Surrogate-model predictions for real and hypothetical materials:

According to ML-r²SCAN+rVV10 and r²SCAN, GaInSe3 [Cc, no. 9] has a square of the maximum thickness-mode electromechanical coupling factor of 1.00 %. At the ML-r²SCAN+rVV10 level, HfSe4 [P-1, no. 2] shows an atomic volume of 25.9 Å³/atom.